Estimated by a model fitted to DFT

* HfZrO4 (Pc), Be occupying one Zr site and the I_O substitutional defect side by side, an ordered alloy: ML-predicted HSE06 (remark: shallow levels aren't counted) transition level for +1/-1 relative to the VBM 1.85 eV
* 4H-SiC, N on C's site next to Zn on C's site: ML-HSE06 (remark: shallow levels aren't counted) thermodynamic +2/+1 level above the valence band 0.22 eV
* 2H-AlN, complex of phosphorus replacing a nitrogen atom and sulfur at a nitrogen site: surrogate HSE06 (remark: shallow levels aren't counted) +2/+1 ionization level above the VBM 0.63 eV
* zinc-blende GaP (F-43m), complex of Se replacing a P atom and a Cu atom at an interstitial site: ML-predicted HSE06 (remark: shallow levels aren't counted) +2/0 thermodynamic level (from VBM) 1.43 eV